# Estimates from a network trained on simulations for possibly hypothetical materials (not simulated directly)

Calculations on PaMgGaTi2 (Imm2) with ML-DFT-r2SCAN yield a bare plasma frequency ωpl of 2.17 eV.

With ML-RPBE, we obtain for the (100) surface of Ta2PtTe3 (Pnma) a Cl adsorption energy (RPBE) of -0.04 eV.

With ML-r²SCAN+rVV10, we obtain for Tl2HoYS4 (P2/m) an effective mass of a hole (m*h) of 0.37 m0.

Calculations on SeB2As4O11 (C2) with ML-DFT-HSE06 yield an electronic part of the relative permittivity (εel) of 3.08.